# Properties predicted by machine learning for materials that may not exist (not first-principles results)

With ML-r2SCAN+U, we obtain for Li3MnNbO6 (C2) a band-gap shift per unit pressure of 22 meV/GPa.